At the ML-r2SCAN level, orthorhombic Hf3 N2 Y7 (Cmmm) shows an imaginary part of the interband dielectric function at 0.75 eV of 34.3.

At the ML-r2SCAN+rVV10 level, monoclinic Al3 As1 Ca3 In5 Te4 (C2/m) shows an imaginary part of the interband dielectric function at 0.75 eV of 12.8.

At the ML-r2SCAN level, ScRuPtGa (F-43m) shows an imaginary part of the interband dielectric function at 0.75 eV of 44.7.

According to ML-r2SCAN, monoclinic Zn1 Zr1 (P2₁/m) has an imaginary part of the interband dielectric function at 0.75 eV of 42.6.

According to ML-r2SCAN, monoclinic Cu2 Ni3 Pt13 Zn18 (P2/m) has an imaginary part of the interband dielectric function at 0.75 eV of 36.7.

At the ML-r2SCAN level, monoclinic Al3 Cu10 Ge2 Ni5 Si4 (C2) shows an imaginary part of the interband dielectric function at 0.75 eV of 45.3.

At the ML-r2SCAN level, tetragonal Cu2 Mn1 Ru1 (P4/mmm) shows an imaginary part of the interband dielectric function at 0.75 eV of 48.7.

At the ML-r2SCAN level, orthorhombic Hf3 N1 Y1 (Pmn2₁) shows an imaginary part of the interband dielectric function at 0.75 eV of 39.9.

According to ML-r2SCAN, orthorhombic Pd1 Pt2 Zn8 (Immm) has an imaginary part of the interband dielectric function at 0.75 eV of 56.

At the ML-r2SCAN level, PtZrS (Pm) shows an imaginary part of the interband dielectric function at 0.75 eV of 18.6.

According to ML-r2SCAN, rhombohedral Ag2 Au15 Y2 (R3̄m) has an imaginary part of the interband dielectric function at 0.75 eV of 65.

According to ML-r2SCAN, orthorhombic B2 Ni2 Pr1 (Cmmm) has an imaginary part of the interband dielectric function at 0.75 eV of 33.5.

At the ML-r2SCAN level, Ba7SrAl5In3Pt (Cmm2) shows an imaginary part of the interband dielectric function at 0.75 eV of 25.5.

At the ML-r2SCAN level, tetragonal Ca2 Cu3 Pt1 Sn4 (P4̄m2) shows an imaginary part of the interband dielectric function at 0.75 eV of 39.9.

At the ML-r2SCAN level, tetragonal ordered AgGe₀.₂Sn₀.₈ (I4/mmm) shows an imaginary part of the interband dielectric function at 0.75 eV of 59.

At the ML-r2SCAN level, hexagonal Cu1 Mg15 (P6̄m2) shows an imaginary part of the interband dielectric function at 0.75 eV of 92.